formula & method & remark & electron barrier [eV] \\
\hline
monolayer GaTe on CoSi2(111) & ML-r²SCAN+rVV10 with HSE06 band edges & this method failed a lab check & 1.3 \\